hexagonal NbSe2(0001) on cubic C(100)
functional: ML-r²SCAN+rVV10
remark: this method failed a lab check
ideal work of separation (W_sep): 0.89 J m⁻²

tetragonal PtS(110) on top of orthorhombic Mg2PN3(100)
functional: ML-r²SCAN+rVV10 with HSE06 band edges
barrier height for holes going from the film to the substrate: 0.60 eV

amorphous Hf71Ca16Ni13 oxide
functional: ML-r²SCAN+rVV10
remark: a learned potential made the glass
density (d): 8.23 g/cc

Zr16SeS31 (11-20) surface (R3m, rhombohedral)
functional: ML-DFT (r2SCAN)
specific surface energy: 0.62 J m⁻²